Output of a DFT surrogate for known or invented materials (not calculations)

ML-r2SCAN+rVV10 gives Ag14Se86 glass (remark: a learned potential made the glass) a ρ of 5.06 g/cc.